Crystal  Symmetry  System  Method  Result
Ga3GdO6  C2/m, monoclinic  temperature: 300  ML-DFT (r2SCAN)  average LTC at 300 K excluding isotope scattering, from r2SCAN Boltzmann transport calculations 8.9 W/(m K)
BaO6SbSrY  P222, orthorhombic  at 300 K  ML-DFT (r2SCAN)  isotopically pure κ_ph 2.14 W/(m K)
Ag3Bi7S12  C2/m  at 300 K  ML-r2SCAN+rVV10  isotopically pure κ_ph 0.67 W/(m K)
AlAs2S5Tl  P1, triclinic  temperature: 300  ML-DFT (r2SCAN)  average LTC at 300 K excluding isotope scattering, from r2SCAN Boltzmann transport calculations 0.46 W/(m K)
ZnGa4As4Te  Cm  -  ML-r2SCAN+rVV10  average LTC at 300 K excluding isotope scattering, from r2SCAN Boltzmann transport calculations 17.0 W/(m K)
AlBiSe3  P21/m, monoclinic  at 300 K  ML-r2SCAN+rVV10  isotopically pure κ_ph 1.66 W/(m K)
CuFeMnSe4Sn  I-4, tetragonal  at 300 K  ML-r2SCAN+rVV10  isotopically pure κ_ph 1.66 W/(m K)
C4Ca3O12Sr  R32, rhombohedral  at 300 K  ML-DFT (r2SCAN)  isotopically pure κ_ph 1.15 W/(m K)
CaLu4O8Sr  R3m, rhombohedral  at 300 K  ML-DFT (r2SCAN)  isotopically pure κ_ph 8.6 W/(m K)
Mo3O7PdPt  Fmm2, orthorhombic  at 300 K  ML-DFT (r2SCAN)  isotopically pure κ_ph 26.3 W/(m K)
Li3TaS2Se2  Cmm2  -  ML-DFT (r2SCAN)  average LTC at 300 K excluding isotope scattering, from r2SCAN Boltzmann transport calculations 2.35 W/(m K)
Si2Sr  Pnma, orthorhombic  at 300 K  ML-DFT (r2SCAN)  isotopically pure κ_ph 1.70 W/(m K)
Ca6Nb3O24Sn2VY3  P31c, trigonal  at 300 K  ML-r2SCAN+U  isotopically pure κ_ph 2.16 W/(m K)
Fe2In14OS7Sn8  I-4m2, tetragonal  at 300 K  ML-r2SCAN+rVV10  isotopically pure κ_ph 2.14 W/(m K)
AgInSe3Zn  P3221, trigonal  -  ML-DFT (r2SCAN)  average LTC at 300 K excluding isotope scattering, from r2SCAN Boltzmann transport calculations 0.85 W/(m K)
Ge2O7ScY  C2, monoclinic  at 300 K  ML-DFT (r2SCAN)  isotopically pure κ_ph 4.4 W/(m K)